Surrogate-model predictions

At the estimated r2SCAN level, interstitial He in fcc Ir shows a migration barrier of 0.42 eV.
At the ML-estimated HSE06 level, the 1NN complex of the Ga_Si substitutional defect with substitutional As on the N site in β-Si3N4 shows a binding energy when E_F lies at the conduction band's bottom of -0.25 eV.
According to ML-estimated r2SCAN, Fe substituting Ti and migrating via a Ti vacancy [-4] in TiO2 (anatase) has a kinetic barrier to long-range diffusion of 2.17 eV.
According to surrogate HSE06, Mg on Al's site next to P on O's site in θ-Al2O3 has a binding energy when E_F lies at the valence band's top of 3.58 eV.
According to ML-HSE06, the Cd_Hf substitutional defect in the first coordination shell of the O_Hf substitutional defect in ferroelectric orthorhombic HfO2 has a binding energy of the complex formed via Cd_Hf(-2) + O_Hf(+1) → Cd_Hf–O_Hf(-1) of 0.92 eV.
At the ML-HSE06 level, As at a Ge site next to a Mo_Ge substitution in rutile GeO2 (remark: shallow levels aren't counted) shows a E(+3/+2) − E_VBM of 1.86 eV.
At the ML-predicted HSE06 level, interstitially diffusing Cr with charge +2 in wurtzite BeO shows a long-range migration barrier of 1.87 eV.
At the ML-estimated HSE06 level, the Ag_Zn-Br_S pair in zinc-blende ZnS [F-43m] shows a binding energy, neutral complex from neutral partners of 3.52 eV.
At the ML-HSE06 level, the Al_Ga-La_Ga pair in wurtzite GaN (remark: shallow levels aren't counted) shows a +1/0 charge-state transition energy above the VBM of 0.22 eV.
At the ML-HSE06 level, the 1NN complex of one Ni atom in an interstitial position with the Zn_Mg substitutional defect in B1 MgO (remark: shallow levels aren't counted) shows a position of the +2/+1 level above the VBM of 2.27 eV.
At the estimated HSE06 level, Sc on Zr's site next to interstitial Na in monoclinic ZrO2 [P21/c] shows a binding energy associated with Sc_Zr(-1) + Na_i(+1) → Sc_Zr–Na_i(0) of 0.48 eV.
According to ML-estimated HSE06, N on O's site next to Nb on Ga's site in InGaZnO4 [P2/m] (an ordered alloy) (remark: shallow levels aren't counted) has a (+7/+6) level measured from the valence band maximum of 0.03 eV.